At the ML-hybrid DFT (HSE06) level, trigonal Mg₃Ga₃TaSi₂O₁₄ (space group P321, No. 150) shows a total (electronic + ionic) dielectric constant of 13.5. At the ML-DFT (r2SCAN) level, La2VPO8 (space group P21/c) shows a total (electronic + ionic) dielectric constant of 13.4. According to ML-r2SCAN+rVV10 and HSE06, orthorhombic Sr₂RhOCl₅ (space group Cmcm, No. 63) has a total (electronic + ionic) dielectric constant of 7.7. At the ML-r2SCAN and r2SCAN+rVV10 level, Sr3As2Se6 (space group R-3m) shows a total (electronic + ionic) dielectric constant of 26.8. According to ML-r2SCAN+rVV10, monoclinic NaNbCl₆ (space group P2₁/c, No. 14) has a total (electronic + ionic) dielectric constant of 7.9. At the ML-PBEsol+U level, monoclinic SnP₂PtO₇ (space group P2/m, No. 10) shows a total (electronic + ionic) dielectric constant of 9.1. According to ML-r2SCAN+U and HSE06, monoclinic RbCu₅V₃O₁₃ (space group Cc, No. 9) has a total (electronic + ionic) dielectric constant of 10.4. According to ML-DFT (r2SCAN), hexagonal MgB₁₆N₁₆ (space group P-6m2, No. 187) has a total (electronic + ionic) dielectric constant of 6.10. At the ML-DFT (r2SCAN) level, BeAl10O16 (space group R3m) shows a total (electronic + ionic) dielectric constant of 8.5. At the ML-DFT (r2SCAN) level, monoclinic NaEr(SO₄)₂ (space group P2₁/m, No. 11) shows a total (electronic + ionic) dielectric constant of 7.1. According to ML-r2SCAN+U and HSE06, monoclinic CaNiP₄O₁₂ (space group C2/c, No. 15) has a total (electronic + ionic) dielectric constant of 5.50. At the ML-DFT (r2SCAN) level, monoclinic Ba₃Ca₃Bi₂As₆ (space group Cm, No. 8) shows a total (electronic + ionic) dielectric constant of 26.6. At the ML-r2SCANh level, monoclinic Na₂W₂O₇ (space group P2₁/c, No. 14) shows a total (electronic + ionic) dielectric constant of 17.8. At the ML-DFT (r2SCAN) level, monoclinic Sr₆Y₂Co₄O₁₅ (space group C2, No. 5) shows a total (electronic + ionic) dielectric constant of 20.3. At the ML-DFT (r2SCAN) level, tetragonal SrBeSiO₄ (space group P4₁22, No. 91) shows a total (electronic + ionic) dielectric constant of 9.7. At the ML-r2SCAN+U, with HSE06's ε∞ level, triclinic CaBiNiTaO₆ (space group P-1, No. 2) shows a total (electronic + ionic) dielectric constant of 32.9.